Estimated by a model fitted to DFT

With ML-estimated r2SCAN, we obtain for Co_i in charge state 0 in zinc-blende GaP a migration barrier of 0.39 eV.